Estimated by a model fitted to DFT

I-43d Y2C3(110) on Fm-3m Co2FeAl(110) was studied in ML-predicted r2SCAN+rVV10, where its work of separation per unit area equals 2.8 J/m2.